Every entry in this file is a machine-learned estimate of what the listed functional would return, not a calculated or measured result. Some random noise has been added.

Surrogate r2SCAN+rVV10 puts the relaxed interfacial work of separation for C54-type TiSi₂(010) coated with Ru(0001), with oxygen at 1/2 monolayer coverage at the boundary (remark: this method has passed no lab check, and failed one on pairs that react) at 2.3 J/m².
Note on aluminum substituting for Si at the interface between LaSn₃ and Si(100) (remark: an idealized interface): interface segregation energy (lowest-energy interface site minus semiconductor bulk site) with surrogate r2SCAN meta-GGA is -1.61 eV.
Going by surrogate r2SCAN+rVV10, the work of separation for V(110)/Y₂O₃(110) with 6.3e14 atoms/cm² of boron between film and substrate (remark: this method failed a lab check: a work of adhesion's change between two substrates) should be about 1.9 J/m².
Checked the surrogate HSE06 hybrid DFT binding energy E_b (neutral pair from neutral constituents, isolated defects minus complex) for the complex formed by a Sc dopant on an In site and Ti in an interstitial position (Sc_In–Ti_i) in CuAu-type InGaAs2 (ordered alloy phase) and got 0.5 eV.
With exchange and correlation described by surrogate r2SCAN meta-GGA, the interfacial dopant segregation energy for the lithium interstitial at the junction of TiSi₂ (C54) and SiGe(110) (remark: an idealized interface) is about -1.0 eV.
Next is a single antimony atom replacing Si located at the Si(110)/NiAl boundary (remark: an idealized interface), where surrogate r2SCAN meta-GGA puts the bulk-to-interface segregation energy at about -0.6 eV.
If surrogate HSE06 hybrid DFT is used for the Te<sub>Si</sub>–Fe<sub>Si</sub> center in diamond cubic Si (Fd-3m), the resulting binding energy (positive if they attract) (between neutral defects) is about 2.3 eV.
The surrogate HSE06 hybrid DFT prediction for the E_bind for neutral pair from neutral constituents (positive means attraction) of C(O)-Zr(i) in beta-Ga2O3 (C2/m) is about 3.6 eV.
With surrogate HSE06 hybrid DFT, the pair binding energy (neutral pair from neutral constituents, positive = bound) for N on Ge's site next to interstitial Hf in diamond-cubic Ge (Fd-3m) is 2.93 eV.
The surrogate HSE06 hybrid DFT functional places the E_bind (neutral pair from neutral constituents, isolated defects minus complex) for Fe on Si's site next to interstitial Ni in diamond cubic Si (Fd-3m) at about 1.3 eV.
In the case of the Zn_Si substitutional defect located at the Si(100)/ZrGe₂ (C49) boundary (remark: an idealized interface), the dopant segregation energy (best interface site relative to the semiconductor interior, negative if the interface is preferred) from surrogate r2SCAN meta-GGA is -1.7 eV.
Turning to an interstitial hafnium atom at the Si(110) face beneath a layer of Er₃Si₅ (remark: an idealized interface), the surrogate r2SCAN meta-GGA bulk-to-interface segregation energy amounts to about -2.8 eV.
System: a single manganese adatom paired with the As_W substitutional defect at nearest-neighbour distance in ML WS₂; functional: surrogate HSE06 hybrid DFT; binding energy (neutral pair relative to its separate neutral parts, positive if bound): about 3.7 eV.
Modelling a film of In(101) on Sr-terminated SrMoO₃(001) with nitrogen at a coverage of 0.38 ML at the interface (remark: not checked against measurements) with surrogate r2SCAN meta-GGA, one finds that the relaxed work of separation (cost per unit area of detaching the film, with the impurity on the more favourable face) is about 0.9 J/m².
